Surrogate-model predictions

| compound | method | remark | work of separation [J/m²] |
|---|---|---|---|
| cubic Na(100)/tetragonal Ba2CaWO6(110) stack | ML-r2SCAN+rVV10 | this method failed a lab check: work of separation | 0.99 |
| tetragonal Bi2O2Se(112)/orthorhombic InGaN2(010) [wurtzite (10-10)] stack | ML-r2SCAN+rVV10 | - | 1.77 |
| cubic ErSb(100)/hexagonal AuSn(0001) stack | ML-r2SCAN+rVV10 | - | 1.46 |
| Pa-3 RuSe2(100) on P4mm PbTiO3(210) | ML-r2SCAN+rVV10 | - | 0.96 |